Estimates, from a fitted model

Columns: ML-estimated linear expansion coefficient [10⁻⁶/K]; ML-estimated Debye temperature [K]; ML-estimated incompressibility [GPa]
Co7Rh [P4/mmm], 12.3 433 190
CdSr2F6, 18.0 343 74
EuFeSe6Si2, 12.5 216 39
intermetallic Mo3Os0.52Ru0.48, 6.8 404 290
titanium manganese carbide Ti3MnC, 8.9 508 160
AgO8Se2Y, 12.6 327 80
VGaOs2O8, 5.4 509 240
NaO8ScW2, 9.6 369 120